Machine-learning estimates, not calculations

estimated r²SCAN+rVV10 gives ZnCN$_2$(110) with a LaMg(110) overlayer (remark: this method failed a lab check: work of separation) a work of separation per unit area of 1.3 J/m².
estimated r²SCAN+rVV10 gives ZnAl$_2$Se$_4$(100) with a LaCu$_2$(10$\bar{1}$1) overlayer (remark: this method failed a lab check: work of separation) a work of separation per unit area of 1 J/m².
estimated r²SCAN+rVV10 gives Dy(10$\bar{1}$0) with a Na(100) overlayer a work of separation per unit area of 0.8 J/m².
estimated r²SCAN+rVV10 gives K$_2$S(111) with a Na$_2$O(111) overlayer a work of separation per unit area of 0.3 J/m².
estimated r²SCAN+rVV10 predicts that PaIr$_3$(100) with a SrMg(100) overlayer has a work of separation per unit area of 3.9 J/m².
estimated r²SCAN+rVV10 gives Im-3m Cr(110) on Pm-3m CsAu(100) (remark: this method failed a lab check: work of separation) a work of separation per unit area of 1.5 J/m².
estimated r²SCAN+rVV10 predicts that P3121 BeF2(10-10) on C2/c ZnSiO3(100) has a work of separation per unit area of 0.9 J/m².
estimated r²SCAN+rVV10 predicts that BaZrO$_3$(110) with a Nb(110) overlayer (remark: this method failed a lab check: work of separation) has a work of separation per unit area of 1.9 J/m².
estimated r²SCAN+rVV10 gives ThN(111) with a HfW$_2$(111) overlayer a work of separation per unit area of 3.8 J/m².
estimated r²SCAN+rVV10 predicts that Mo$_2$N(001) with a VB$_2$(10$\bar{1}$2) overlayer has a work of separation per unit area of 4.9 J/m².
estimated r²SCAN+rVV10 predicts that Ti$_2$InN(0001) with an YbSi$_2$(11$\bar{2}$0) overlayer has a work of separation per unit area of 3.2 J/m².
estimated r²SCAN+rVV10 predicts that CdCl$_2$(0001) with a Bi$_4$O$_7$(100) overlayer has a work of separation per unit area of 0.2 J/m².
estimated r²SCAN+rVV10 gives Cu$_2$ZnSnS$_4$(001) with a TiGa$_3$(001) overlayer (remark: this method failed a lab check: work of separation) a work of separation per unit area of 2.1 J/m².
estimated r²SCAN+rVV10 predicts that RbTmS$_2$(0001) with a LaS(100) overlayer (remark: this method failed a lab check: work of separation) has a work of separation per unit area of 0.2 J/m².
estimated r²SCAN+rVV10 predicts that Ni$_2$B(101) with a HfN(100) overlayer has a work of separation per unit area of 3.6 J/m².
estimated r²SCAN+rVV10 predicts that YOF(0001) with a Ti$_6$O(0001) overlayer (remark: this method failed a lab check: work of separation) has a work of separation per unit area of 1.1 J/m².
estimated r²SCAN+rVV10 predicts that PbSe(100) with a Ba$_3$Nb$_2$O$_8$(0001) overlayer has a work of separation per unit area of 0.4 J/m².
estimated r²SCAN+rVV10 gives CrI$_3$(0001) with a CdF$_2$(111) overlayer a work of separation per unit area of 0.3 J/m².
estimated r²SCAN+rVV10 gives Ca$_2$Si(011) with a Nb$_5$Si$_3$(100) overlayer (remark: this method failed a lab check: work of separation) a work of separation per unit area of 2 J/m².
estimated r²SCAN+rVV10 predicts that KTaO$_3$(110) with a Zr(0001) overlayer (remark: this method failed a lab check: work of separation) has a work of separation per unit area of 2.4 J/m².
estimated r²SCAN+rVV10 gives P63/mmc Ta2AlC(0001) on Pmc21 AlGaN2(110) [wurtzite (10-10)] (remark: this method failed a lab check: work of separation) a work of separation per unit area of 3.9 J/m².
estimated r²SCAN+rVV10 predicts that Pm-3m TbHg(100) on Fm-3m ZrN(100) has a work of separation per unit area of 2.3 J/m².
estimated r²SCAN+rVV10 predicts that SrTiO$_3$(100) with a K$_2$MgH$_4$(001) overlayer has a work of separation per unit area of 1.7 J/m².
estimated r²SCAN+rVV10 gives PtSn(10$\bar{1}$0) with a NiAl(110) overlayer a work of separation per unit area of 2.1 J/m².